Machine-learning estimates, not calculations

I4/mmm CsAuCl3(001) on F-43m BN(100) | ML-estimated r2SCAN+rVV10 | work of separation: 0.32 J/m²
tetragonal CuGaS2(101) with a chalcopyrite MgGeP2(110) overlayer | ML-estimated r2SCAN+rVV10 | work of separation: 0.79 J/m²
cubic Ir(100) with a kagome CoSn(0001) overlayer | ML-estimated r2SCAN+rVV10 | work of separation: 5.15 J/m²
orthorhombic SrGd2O4(001) with a cubic Mo3Ga(110) overlayer | ML-estimated r2SCAN+rVV10 (remark: this method failed a lab check: work of separation) | work of separation: 2.02 J/m²
orthorhombic V2MoO8(010) with an α-MoGe2(001) overlayer | ML-estimated r2SCAN+rVV10 (remark: this method failed a lab check: work of separation) | work of separation: 2.08 J/m²
cubic Rb2O(110) with a tetragonal Nb4O5(100) overlayer | ML-estimated r2SCAN+rVV10 (remark: this method failed a lab check: work of separation) | work of separation: 2.9 J/m²
rhombohedral RbLuO2(10-14) with a hexagonal LaSeF(0001) overlayer | ML-estimated r2SCAN+rVV10 | work of separation: 1.17 J/m²
tetragonal W2B(001) with a fcc Au(111) overlayer | ML-estimated r2SCAN+rVV10 | work of separation: 3.88 J/m²